Output of a DFT surrogate for real and hypothetical materials (not first-principles results):

compound & symmetry & case & theory & remark & result \\
\hline
FrRb2Sb & Fm-3m & Fr vacancy & ML-HSE06 hybrid DFT & further charges may be stable & E(0/+) - E_VBM 0.09 eV \\
NiAl(110) deposited on BN(110) (zinc blende type) & - & - & ML-r2SCAN+rVV10 with HSE06 band edges & - & n-type barrier height 2.86 eV \\
orthorhombic Bi3Rh8In2 intermetallic & Cmmm, #65 & - & ML-r2SCAN meta-GGA & - & Drude plasma frequency 2.90 eV \\
monoclinic palladium molybdenum oxide Pd2MoO6 & C2/c, #15 & - & ML-r2SCANh & - & optical dielectric constant 8.6 \\
cubic radium tin oxide RaSnO3 & Pm-3m, #221 & Ra diffusion via vacancies, ion charge: 2, path: the easiest & ML-r2SCAN on a learned potential's paths & - & migration energy barrier 4.52 eV \\
monoclinic magnesium zinc beryllium telluride MgZn2Be3Te6 & C2, #5 & - & ML-r2SCAN+rVV10 & - & effective mass (holes) 0.53 m_e \\
tetragonal Y5Au3 intermetallic & P4/mmm, #123 & - & ML-r2SCAN meta-GGA & - & shear modulus G 30.9 GPa \\
PbZr0.25Ti0.75O3–PbTiO3 heterointerface, coherently strained to (001)-oriented BaSn0.5Ge0.5O3 & - & - & an ML model of a dielectric-dependent hybrid + SOC & this method failed a lab check & valence band offset Ev(PbZr0.25Ti0.75O3) − Ev(PbTiO3) -0.10 eV \\